Neural-network predictions for known or invented materials (not simulated directly):

With ML-r2SCAN meta-GGA, we obtain for the (311) facet of Sc6Sn2B (Fm-3m, No. 225) a vacuum work function of 3.37 eV.
With ML-r2SCAN meta-GGA, we obtain for the (201) facet of KHf2S4 (P21/m, No. 11) a vacuum work function of 3.43 eV.